Surrogate-model predictions

crystal  case  functional  result
4H-SiC  defect pair of a Si antisite on the C site and an As atom occupying a C lattice site  ML-predicted HSE06  pairing energy for As(C)• + Si(C)× → (As(C)-Si(C))• (energy released on pairing) -0.07 eV
monoclinic HfO₂  defect pair of interstitial Cr and a Sn atom occupying a Hf lattice site  ML-estimated HSE06  pairing energy for Sn(Hf)′′ + Crᵢ′ → (Sn(Hf)-Crᵢ)′′′ (energy released on pairing) 0.04 eV